Estimated by a model fitted to DFT

[ML-predicted HSE06] θ-Al2O3, complex of Mg on the Al site and substitutional Zr on the Al sublattice (remark: shallow levels aren't counted): thermodynamic 0/-1 level above the valence band = 5.87 eV
[surrogate HSE06] wurtzite GaN (P63mc), vacant N site beside a Ni_Ga substitution (remark: shallow levels aren't counted): thermodynamic +2/0 level above the valence band = 0.92 eV
[estimated HSE06] monoclinic HfO2, complex of a copper interstitial and interstitial nitrogen (remark: shallow levels aren't counted): transition level above valence band (0/-2) = 3.47 eV
[estimated HSE06] HfZrO4 (Pc), Sr substituting for Hf beside a Fe atom occupying a Hf site, an ordered alloy (remark: shallow levels aren't counted): ε(-1/-3) above the valence band maximum = 1.64 eV